According to ML-r2SCAN and HSE06, monoclinic CrO₆SrTc (C2) has a maximum longitudinal piezoelectric voltage coefficient g_33* of 30 mV m/N.
According to ML-r2SCAN+rVV10, rhombohedral Br₆KTa (R3̄) has a VB1–VB2 splitting of 0.00 eV.